crystal	symmetry	theory	density of states at the Fermi energy [per eV per atom]
Zr<sub>4</sub>Se<sub>5</sub>S	C2/m, #12	ML-r2SCAN	0.281
Sc5Zn3B4	P4/mbm	ML-r2SCAN	0.490
Pr<sub>2</sub>Lu<sub>3</sub>HfCO<sub>4</sub>	I4/mmm, #139	ML-r2SCAN	0.352
HfNbC<sub>2</sub>	R-3m, #166	ML-r2SCAN	0.293
Al2In8SiPt3	P6/mmm	ML-r2SCAN	0.325
Mg<sub>8</sub>Se<sub>2</sub>In<sub>3</sub>	Cmmm, #65	ML-r2SCAN	0.282
ZrPaPt<sub>4</sub>	Pmma, #51	ML-r2SCAN	0.511
Ca<sub>2</sub>Y<sub>7</sub>Al<sub>3</sub>Ag<sub>5</sub>Au<sub>8</sub>	C2/m, #12	ML-r2SCAN	0.547